ML estimates for materials that may not exist:

Ti5Ag5As2P3O25 (space group P6_3) by ML-DFT (r2SCAN) => electron band mass 10 m_e
TiO2(100) (P4_2/mnm)/Ca4As2O(001) heterojunction by ML-r2SCAN+rVV10 with HSE06 band edges => valence band lineup (film measured from the substrate) -2.9 eV
Cr6Sb2Te9S3 (space group P21/c), S migration by the vacancy mechanism, charge: -2, path: the easiest by ML-r2SCAN+rVV10 on a learned potential's paths => migration energy ΔEm 2.0 eV
TaB(010)/SrZn2As2(10-11) interface by ML-r2SCAN+rVV10 with HSE06 band edges (remark: this method failed a lab check) => electron injection barrier 0.3 eV